Properties predicted by machine learning for materials that may not exist.

lithium aluminum tin nitride LiAlSn2N4 (space group I-42m), (100) facet by ML-DFT (r2SCAN) => ionization energy 5.13 eV
a-B22H45C33 (mass density 2.208 g cm⁻³) by ML-r²SCAN+rVV10 (remark: a learned potential made the glass) => Young's modulus 269 GPa
niobium carbide Nb15C13 (space group Immm), (001) facet by ML-DFT (r2SCAN) => work function 3.46 eV
BaIn10Sb (space group Pmmm) by ML-DFT (r2SCAN) => estimated band gap 0.00 eV